{"compound": "hexagonal ZrNi3(0001) deposited on cubic K2Se(111)", "method": "ML-r2SCAN+rVV10 with HSE06 band edges", "remark": "this method failed a lab check", "electron barrier [eV]": 0.24}